{"compound": "Na3OsH7", "space_group": "Fmm2, No. 42", "method": "ML-r²SCAN", "formation enthalpy with spin-orbit coupling [eV/atom]": -0.31}
{"compound": "Ni3Co3S8", "space_group": "R-3m, No. 166", "method": "ML-r²SCAN", "imaginary part of the dielectric constant due to interband transitions at 1.25 eV": 20.0}
{"compound": "lutetium aluminum garnet (LuAG)", "system": "native oxygen interstitial, at the chemical potential limit most favorable to the defect", "method": "ML-r2SCAN with HSE06 band edges", "remark": "further charges may be stable", "formation energy at the VBM for charge state 0 [eV]": 3.37}
{"compound": "La3Pd4Zn2", "space_group": "C2/m", "method": "ML-r²SCAN", "smallest intraband plasma frequency [eV]": 2.83}